Q: What does ML-r²SCAN give for LiGd3W3SiO16 (space group P-4)?
A: The ferromagnetic stabilization energy relative to the lowest competing magnetic order is 0 meV per magnetic atom.

Q: What does ML-r²SCAN give for Ti2MoCu (space group P4/mmm)?
A: The small-sphere absorption in water over the 400–700 nm range is 10.9 μm²/μm³.

Task: estimate the ML-r²SCAN+rVV10 result for Sr8H4Rb2O4 (space group P2_1/c).
Answer: widest gap in the phonon density of states 211 cm-1

Q: What does ML-r²SCAN + SOC give for SrZnGe2O6 (space group C2/c)?
A: The spin-splitting coefficient α_CB is 0.0000 eV Å.

Task: estimate the ML-r²SCAN result for Mo2RuNi3 (space group P6_3/mmc).
Answer: mean-field estimate of the ordering temperature 123 K

Q: What does ML-r²SCAN give for Ca2CuSi2Ge2Pt (space group Cmcm)?
A: The v_m is 2.91 km/s.

Task: estimate the ML-r²SCAN shifted to the HSE06 gap result for C17H14O6 (space group P-1).
Answer: refractive index at 589 nm 1.89

Task: estimate the ML-r²SCAN result for Cs7(CN)Br6 (space group P1).
Answer: splitting between the lowest and second-lowest conduction bands 0.23 eV

Q: What does ML-r²SCAN give for Rb3BeBa2F9 (space group P-3m1)?
A: The splitting between the lowest and second-lowest conduction bands is 1.49 eV.

Task: estimate the ML-r²SCAN result for PtSn4 (space group I4/mmm).
Answer: theoretical density 8.97 g/cm3

Q: What does ML-r²SCAN give for Ba3La2Sc11Cu16 (space group R3)?
A: The VLT (10 nm film) is 37.6 %.

Task: estimate the ML-r²SCAN result for Ag4InSn12 (space group Im-3).
Answer: ε_2 at 5 eV excluding the intraband (Drude) term 3.11